## orthorhombic Rb2LiAsS4 in Fddd, (112) slab
ML-r2SCAN+rVV10 results
ionization potential (IP): 4.99 eV

## tetragonal Ca3Bi2O6 in I4/mmm, (110) slab
ML-r2SCAN meta-GGA results
ionization potential (IP): 4.21 eV

## hexagonal RbBiS3 in P6_3/mmc, (11-20) slab
ML-r2SCAN+rVV10 results
ionization potential (IP): 4.95 eV

## In2PAs in P-4m2, (112) surface
ML-r2SCAN+rVV10 results
ionization potential (IP): 5.22 eV

## triclinic K3TaO4 in P-1, (01-1) slab
ML-r2SCAN+rVV10 results
ionization potential (IP): 4.27 eV

## monoclinic Cs2SrMgI6 in C2/c, (31-1) slab
ML-r2SCAN meta-GGA results
ionization potential (IP): 6.07 eV

## monoclinic ordered Sr0.75Ca0.25TiO3 in C2, (20-3) slab
ML-r2SCAN+rVV10 results
ionization potential (IP): 6.19 eV

## monoclinic Mg2Sc3Al2Cu3O11 in Pc, (001) slab
ML-r2SCAN+rVV10 results
ionization potential (IP): 4.84 eV

## monoclinic Ga3O4 in C2/c, (001) slab
ML-r2SCAN meta-GGA results
ionization potential (IP): 6.37 eV

## tetragonal CsNaLaNbO5 in P4/nmm, (001) slab
ML-r2SCAN meta-GGA results
ionization potential (IP): 3.73 eV

## rhombohedral NaTlS2 in R-3m, (0001) slab
ML-r2SCAN+rVV10 results
ionization potential (IP): 3.91 eV

## triclinic LiAg7Ru4Se4S8 in P-1, (10-1) slab
ML-r2SCAN+rVV10 results
ionization potential (IP): 5.02 eV